Surrogate-model predictions

| Formula | Space group | System | Method | Result |
|---|---|---|---|---|
| silicon carbide (SiC) | No. 216 | migration of the ruthenium interstitial, 3C, singly positive | ML-predicted HSE06 hybrid DFT | migration barrier 2.16 eV |
| monoclinic hafnia | No. 14 | Hf_i-Si_Hf complex | ML-predicted HSE06 hybrid DFT | association energy for Si_Hf[0] + Hf_i[3+] -> (Si_Hf-Hf_i)[3+] (isolated defects minus complex) 1.93 eV |
| alpha-Al2O3 | R-3c | Al on O's site next to Ge on Al's site | estimated HSE06 hybrid DFT | association energy for p-type limit, E_F = E_v (isolated defects minus complex) -1.68 eV |